Machine-learning estimates for known or invented materials (not calculations):

ML-r2SCAN run on Au1 Ni2 Ti2 (P4/mbm, tetragonal) finished: elastic constant C66 = 82.5 GPa
ML-r2SCAN run on Ge1 In2 Pd2 Rh1 Sr3 (Amm2, orthorhombic) finished: elastic constant C66 = 31.0 GPa
ML-r2SCAN run on Au1 Ge5 La8 (I-4, tetragonal) finished: elastic constant C66 = 21.4 GPa
ML-r2SCAN+rVV10 run on C5H4ClO3PZn (P21/c) finished: elastic constant C66 = 8.2 GPa
ML-r2SCAN run on SrCr4In5 (P4/mmm) finished: elastic constant C66 = 34.9 GPa
ML-r2SCAN+rVV10 run on Ag3 In1 Ra3 Te6 (Cmc2_1, orthorhombic) finished: elastic constant C66 = 16.7 GPa
ML-r2SCAN run on Ag5 Au8 Rh1 (I-4, tetragonal) finished: elastic constant C66 = 33.3 GPa
ML-r2SCAN run on In1 Se3 Tl1 (P2_1/c, monoclinic) finished: elastic constant C66 = 10.5 GPa
ML-r2SCAN run on Ag2 In1 La8 (C2/m, monoclinic) finished: elastic constant C66 = 17.3 GPa
ML-r2SCAN run on Mn6 Ti5 V1 (Immm, orthorhombic) finished: elastic constant C66 = 53.6 GPa
ML-r2SCAN run on Ba2 C1 Ni1 Pt1 (P4/mmm, tetragonal) finished: elastic constant C66 = 17.5 GPa
ML-r2SCAN+U+rVV10 run on H10 In1 O8 S2 Se4 (P-1, triclinic) finished: elastic constant C66 = 10.3 GPa